SrMg2Bi2(10-11) [P-3m1] on a CaP(10-10) [P-62m] substrate by ML-r2SCAN+rVV10 => shortest interatomic distance across the interface 2.6 angstrom
P6/mmm ZrB2(0001) on R-3m Ba2PCl(10-14) by ML-r2SCAN+rVV10 => shortest interatomic distance across the interface 2.5 angstrom
HoHg(100) [Pm-3m] on an Ag3AsSe3(11-20) [R3c] substrate by ML-r2SCAN+rVV10 => shortest interatomic distance across the interface 2.7 angstrom
Mo3Ga(100) [Pm-3n] on a Cu(111) [Fm-3m] substrate by ML-r2SCAN+rVV10 => shortest interatomic distance across the interface 2.4 angstrom
V(110) [Im-3m] on an As2Se3(010) [P2_1/c] substrate by ML-r2SCAN+rVV10 => shortest interatomic distance across the interface 2.4 angstrom
MgGeP2(001) [I-42d] on a LaAlO3(10-14) [R-3c] substrate, fit 3 by ML-r2SCAN+rVV10 => shortest interatomic distance across the interface 1.8 angstrom
Ti2AlC(0001) [P6_3/mmc] on a GaAs(110) [F-43m] substrate by ML-r2SCAN+rVV10 => shortest interatomic distance across the interface 2.5 angstrom
Li2O(111) [Fm-3m] on a Cs2HgO2(001) [I4/mmm] substrate by ML-r2SCAN+rVV10 => shortest interatomic distance across the interface 2.2 angstrom
SnNb2O6(100) [C2/c] on a 4H SiC(11-20) substrate by ML-r2SCAN+rVV10 => shortest interatomic distance across the interface 1.7 angstrom
NiSb2(110) [Pnnm] on a MgF2(110) [P4_2/mnm] substrate, fit 2 by ML-r2SCAN+rVV10 => shortest interatomic distance across the interface 2.6 angstrom
P21/m Zn3Mo2O9(001) on I-42d AgAlTe2(110) by ML-r2SCAN+rVV10 => shortest interatomic distance across the interface 1.8 angstrom
TaNi2(001) [I4/mmm] on a CaF2(111) [Fm-3m] substrate by ML-r2SCAN+rVV10 => shortest interatomic distance across the interface 2.1 angstrom
I41/amd Sn(100) on Pm-3m BaMoO3(111) by ML-r2SCAN+rVV10 => shortest interatomic distance across the interface 2.8 angstrom
FeP2(101) [Pnnm] on a Cu3TaSe4(100) [P-43m] substrate by ML-r2SCAN+rVV10 => shortest interatomic distance across the interface 2.3 angstrom
CaMg2N2(0001) [P-3m1] on an InF3(0001) [R-3c] substrate by ML-r2SCAN+rVV10 => shortest interatomic distance across the interface 1.9 angstrom
TaN(10-10) [P-6m2] on a Nb3Au(100) [Pm-3n] substrate by ML-r2SCAN+rVV10 => shortest interatomic distance across the interface 2.0 angstrom
TiC(100) [Fm-3m] on a ScAlO3(001) [Pnma] substrate by ML-r2SCAN+rVV10 => shortest interatomic distance across the interface 1.9 angstrom
CdS(110) [F-43m] on an AlGaN2(100) [Pmc2_1] [wurtzite (11-20)] substrate by ML-r2SCAN+rVV10 => shortest interatomic distance across the interface 2.2 angstrom
RbYS2(11-20) [R-3m] on an Al2O3(100) [C2/m] substrate by ML-r2SCAN+rVV10 => shortest interatomic distance across the interface 2.5 angstrom
Fm-3m Co2MnSi(110) on I-42d AgGaS2(110) by ML-r2SCAN+rVV10 => shortest interatomic distance across the interface 2.2 angstrom
NaI(100) [Fm-3m] on a KLaO2(0001) [R-3m] substrate by ML-r2SCAN+rVV10 => shortest interatomic distance across the interface 3.5 angstrom
Fe(110) [Im-3m] on a Sn(101) [I4_1/amd] substrate by ML-r2SCAN+rVV10 => shortest interatomic distance across the interface 2.6 angstrom
NdAlO3(0001) [R-3c] on an YPO4(100) [I4_1/amd] substrate by ML-r2SCAN+rVV10 => shortest interatomic distance across the interface 2.1 angstrom
RuO2(100) [P4_2/mnm] on a Sr2Ta2O7(010) [Cmcm] substrate by ML-r2SCAN+rVV10 => shortest interatomic distance across the interface 2.4 angstrom
SrMg2Sb2(0001) [P-3m1] on a Si(111) [Fd-3m] substrate, fit 2 by ML-r2SCAN+rVV10 => shortest interatomic distance across the interface 2.6 angstrom
Mg(0001) [P6_3/mmc] on a Nb3Au(100) [Pm-3n] substrate by ML-r2SCAN+rVV10 => shortest interatomic distance across the interface 2.7 angstrom
Fm-3m Ag(110) on 4H SiC(11-20) by ML-r2SCAN+rVV10 => shortest interatomic distance across the interface 2.2 angstrom
R-3 MgPdF6(0001) on P4/nmm Bi2OS2(001) by ML-r2SCAN+rVV10 => shortest interatomic distance across the interface 2.4 angstrom
P63/mmc Hf(0001) on Pm-3m ThRh3(111) by ML-r2SCAN+rVV10 => shortest interatomic distance across the interface 2.6 angstrom
BiInO3(110) [Pna2_1] on a Cu3AsS4(010) [Pmn2_1] substrate by ML-r2SCAN+rVV10 => shortest interatomic distance across the interface 1.9 angstrom
BaZrN2(001) [P4/nmm] on a Ba2PdF6(100) [Cmce] substrate by ML-r2SCAN+rVV10 => shortest interatomic distance across the interface 2.5 angstrom
PbF4(001) [I4/mmm] on a Bi2Al4O9(010) [Pbam] substrate, fit 3 by ML-r2SCAN+rVV10 => shortest interatomic distance across the interface 2.4 angstrom